Surrogate-model predictions

ML-estimated r²SCAN+rVV10 run on tetragonal Nb3Si(100)/tetragonal MoO2(100) stack finished: ideal work of separation (W_sep) = 3.01 J m-2
ML-estimated r²SCAN+rVV10 run on cubic HoS(100)/tetragonal Ca4P2O(001) stack (remark: this method failed a lab check: work of separation) finished: ideal work of separation (W_sep) = 0.86 J m-2